Rough figures, taken from calculations and perturbed at random.

Next is the Si-vacancy pair (Si_Al–Va_O) in rhombohedral LaAlO₃ (No. 167), where approximate PBE0 puts the ε(3+/2+) − Ev at about 3.43 eV.
We report the approximate r2SCAN with HSE06 band edges p-type Schottky barrier for ZnO(0001̄) with a RhBi₂ overlayer (remark: this method failed its lab check) as 1.3 eV.
The table lists the approximate dielectric-dependent hybrid with spin–orbit coupling VBO (La₀.₅Y₀.₅Ga₀.₂₅Sc₀.₇₅O₃ − KTa₀.₅Nb₀.₅O₃) for a La₀.₅Y₀.₅Ga₀.₂₅Sc₀.₇₅O₃/KNb₀.₅Ta₀.₅O₃ heterostructure, (001) orientation, at the in-plane lattice constant of YScO₃ as about 0.10 eV.
In the approximate HSE06 with spin–orbit coupling description of the B-doped a-Ti₀.₅₀Si₀.₅₀/Si contact (sample 22, dopant on Si site 2 in plane 4, with 4 Si neighbors), the electron SBH shift is 0.9 eV.
Entry for the Y-Y pair (Y_Hf–Y_Hf) in baddeleyite-type HfO₂: approximate hybrid DFT (HSE06) pair binding energy (neutral defects, energy cost of separating the pair) = 0.1 eV.
Here the ε(2+/0) − Ev for the Si-F pair (Si_Hf–Fᵢ) in monoclinic HfO₂ (No. 14) (remark: Si_Hf–F_i(+2) can rearrange into a lower defect; the host may rearrange around Si_Hf–F_i(0); Si_Hf–F_i can rearrange into a lower defect; the host may rearrange around Si_Hf–F_i(+2)) is given by approximate hybrid DFT (HSE06) as about 0.84 eV.
Turning to the Si-Zn pair (Si_Ga–Zn_Ga) in GaP (gallium phosphide), the approximate hybrid DFT (HSE06) pair binding energy (neutral defects, energy cost of separating the pair) amounts to 2.94 eV.
Within the approximate DFT (r2SCAN) approximation, the migration barrier for 3D diffusion for Pt diffusing interstitially in bixbyite In₂O₃ (q=+2) (remark: r2SCAN's barrier changed by +0.32 eV from the smaller supercell to the larger, so it may not be converged in the cell's size) takes the value 1.6 eV.
[approximate HSE06 with spin–orbit coupling] The CBO (ZnO − Mg₀.₃₁₂₅Zn₀.₆₈₇₅O) for a Zn₀.₆₈₇₅Mg₀.₃₁₂₅O/ZnO heterostructure, (0001) orientation, at the in-plane lattice constant of GaN is about -0.45 eV.
The approximate hybrid DFT (HSE06) result for the pair binding energy (neutral defects, energy cost of separating the pair) of the Ga-vacancy pair (Ga_Si–Va_C) in 4H-SiC (No. 186) is 2.7 eV.
Note that the approximate LDA (VASP, on a learned potential's structure, mesh ang: 32) average segregation energy per defect for the H-decorated Σ11(113) boundary in Ir (interstitial position 1) is -0.1 eV.
System: a cubic YZn(100) contact on tetragonal SrMoO₄(001) (remark: this method failed a lab check: a barrier's change between two metals on one substrate); functional: approximate r2SCAN+rVV10 with HSE06 band edges; n-type Schottky barrier: 0.26 eV.
Approximate r2SCAN with HSE06 band edges p-type Schottky barrier for W5Si3 on InGaAs2(001) (remark: this method failed its lab check): 0.67 eV.
Going by approximate hybrid DFT (HSE06), the energy change on moving the impurity from the main interface site to the In site in the first atomic layer of In₀.₅Al₀.₅P for Ge in place of Al, Ga or In at the interface of In0.5Al0.5P on In0.5Ga0.5P(001) (1.55×10¹⁴ per cm²) should be about 0.01 eV.
When Au-vacancy-assisted migration of Au-site Nb in Au is treated with approximate DFT (r2SCAN), the E_bind of the vacancy-impurity complex (attractive if > 0) is 0.08 eV.
